# Machine-learning estimates for real and hypothetical materials (not simulated directly)

When Nb2SeS10 (P21212) is calculated with ML-HSE06 with spin-orbit coupling where it matters, averaged at 300 K, the average hole effective mass (HSE06) is 2.77 m0.